ML-r2SCAN gives intermetallic ZrRhGa (space group P$\bar{6}$2m, #189) an ω$_p$,min of 2.49 eV.
ML-r2SCAN predicts that neutral v$_\text{O}$ in SnTa$_4$O$_{12}$ (tin tantalum oxide) (space group I$\bar{4}$, #82) has a change in net magnetic moment per vacancy of 0.001 μB.